Estimates from a network trained on simulations for known or invented materials:

HfO2 [Pca21], Sc on Hf's site by ML-PBE0 (remark: further charges may be stable) -> (0/-1) thermodynamic transition level above the valence band edge 1.08 eV